Surrogate-model predictions

## h-boron nitride, nearest-neighbor Ga_B–Mg_B pair
ML-estimated DFT-HSE06 results
remark: shallow levels aren't counted
donor level (+/0) above Ev: 1.29 eV

## bixbyite indium sesquioxide (space group No. 206), nearest-neighbor La_In–Co_i pair
surrogate DFT-HSE06 results
remark: shallow levels aren't counted
triple donor level (3+/2+) above Ev: 0.75 eV

## monoclinic zirconium oxide, nearest-neighbor La_Zr–N_i pair
ML-estimated DFT-HSE06 results
remark: shallow levels aren't counted
donor level (+/0) above Ev: 2.11 eV

## beta-Si3N4 (space group P63/m), Ta on Si's site next to interstitial Li
estimated DFT-HSE06 results
remark: shallow levels aren't counted
donor level (+/0) above Ev: 3.46 eV